Calculated results with some random noise added

rutile (TiO2), Ga-Nb pair (Ga_Ti–Nb_Ti)
functional: approximate HSE06
remark: sensitive to the host's soft mode
binding energy (positive if they attract) (Ga_Ti(-1) + Nb_Ti(+1) → Ga_Ti–Nb_Ti(0)): 0 eV

diamond cubic Si [Fd-3m], Pt-S pair (Pt_Si–S_Si)
functional: approximate HSE06
binding energy (positive if they attract) (Fermi level at the valence band's top): 1.2 eV

alpha-Al2O3 [R-3c], C on O's site next to Ti on Al's site
functional: approximate HSE06
remark: C_O–Ti_Al(-3) has rearranged away from the named sites
binding energy (positive if they attract) (C_O(-2) + Ti_Al(-1) → C_O–Ti_Al(-3)): -1.36 eV

4H-SiC [P63mc], interstitial H next to interstitial H
functional: approximate HSE06
binding energy (positive if they attract) (between neutral defects): 2.58 eV

monoclinic HfO2 [P21/c], Sc-W pair (Sc_Hf–W_Hf)
functional: approximate HSE06
remark: the host may rearrange around Sc_Hf(+1)
binding energy (positive if they attract) (Fermi level at the host's own trapped hole's level): -0.25 eV

wurtzite GaN, O-vacancy pair (O_N–V_N)
functional: approximate HSE06
binding energy (positive if they attract) (O_N(+1) + v_N(+3) → O_N–v_N(+4)): -1.11 eV

α-quartz SiO2 [P3221], C-C pair (C_O–C_Si)
functional: approximate HSE06
binding energy (positive if they attract) (C_O(+2) + C_Si(0) → C_O–C_Si(+2)): 4.08 eV

2H-AlN, vacancy-H pair (V_N–H_i)
functional: approximate HSE06
binding energy (positive if they attract) (v_N(+1) + H_i(-1) → v_N–H_i(0)): 1.22 eV

zinc-blende GaP [F-43m], Si-vacancy pair (Si_Ga–V_P)
functional: approximate HSE06
remark: Si_Ga–v_P can rearrange into a lower defect; v_P can rearrange into a lower defect
binding energy (positive if they attract) (Si_Ga(+1) + v_P(-1) → Si_Ga–v_P(0)): 0.8 eV

HfZrO4 [Pc], Al-C pair (Al_Hf–C_O), chemically ordered alloy
functional: approximate HSE06
remark: the host may rearrange around Al_Hf–C_O(+5); Al_Hf–C_O(+5) may not be converged; the host may rearrange around C_O(+6); C_O(+6) may not be converged
binding energy (positive if they attract) (Al_Hf(-1) + C_O(+6) → Al_Hf–C_O(+5)): 2.83 eV

zinc-blende SiGe, vacancy-vacancy pair (V_Ge–V_Si), chemically ordered alloy
functional: approximate HSE06
remark: v_Ge–v_Si(0) can rearrange into a lower defect; v_Ge–v_Si can rearrange into a lower defect; v_Ge(0) can rearrange into a lower defect
binding energy (positive if they attract) (between neutral defects): 1.92 eV

monoclinic Ga2O3, Al-Ti pair (Al_Ga–Ti_Ga)
functional: approximate HSE06
binding energy (positive if they attract) (Al_Ga(0) + Ti_Ga(+1) → Al_Ga–Ti_Ga(+1)): -0.19 eV

zinc-blende GaAs [F-43m], B on Ga's site next to C on As's site
functional: approximate HSE06
binding energy (positive if they attract) (between neutral defects): -0.31 eV

wurtzite ZnO [P63mc], N on O's site next to Sn on Zn's site
functional: approximate HSE06
remark: the host may rearrange around N_O(+3)
binding energy (positive if they attract) (Fermi level at the valence band's top): -1.55 eV

baddeleyite (ZrO2), Cl-vacancy pair (Cl_O–V_O)
functional: approximate HSE06
binding energy (positive if they attract) (Cl_O(0) + v_O(0) → Cl_O–v_O(0)): 0.47 eV